# Predictions of a model fitted to DFT for possibly hypothetical materials (not calculations)

ML-r²SCAN run on Ag₂GeF₇ (space group C2/c) finished: hole mass = 7.7 m0
ML-r2SCAN+rVV10 run on monolayer SnS2 on Cu(100) finished: ideal work of separation (unrelaxed) = 3.89 J/m2
ML-r²SCAN run on Pt₃Al₂Ta₅Tm₅ (space group R3m) finished: bulk modulus B0 = 129 GPa
ML-r2SCAN+rVV10 run on PbCs₂As₂Se₆(101̄1) surface (space group P3̄), from the bulk band edges finished: E_vac − E_VBM = 4.94 eV
ML-HSE06 run on Mn₄CoO₈(022̄1) surface (space group R3̄m), from the bulk band edges finished: E_vac − E_VBM = 6.44 eV
ML-HSE06 with spin-orbit coupling where it matters, averaged at 300 K, over all directions run on chalcopyrite SnMgSb₂ finished: ⟨mh*⟩ (HSE06) = 0.33 m0
ML-r2SCAN+rVV10 with HSE06 band edges run on Ag(111)/YNbO₄(010) (remark: this method failed a lab check) finished: Ec − EF at the interface = 0.75 eV
ML-r2SCAN+rVV10 run on Be(0001) on HfSiO4(100) (zircon structure) (remark: this method failed a lab check) finished: work of interfacial separation per unit area = 0.77 J/m2
ML-r2SCAN+rVV10 run on interface between Pb(001) and TaC(001) (remark: this method failed a lab check) finished: work of interfacial separation per unit area = 0.95 J/m2
ML-r²SCAN run on ZrO₂–Cu interface (remark: a learned potential made the glass) finished: work of separation W_sep without relaxation = 1.18 J/m2
ML-r2SCAN+rVV10 run on Mg2NbBO6 (space group Pnma), (101) surface finished: surface energy σ = 1.41 J/m2
ML-r2SCAN+D3 run on a-Si–As–S (12 at.% Si, 14 at.% As and 74 at.% S) (remark: a learned potential made the glass) finished: formation energy per atom (ΔEf) = -0.21 eV atom⁻¹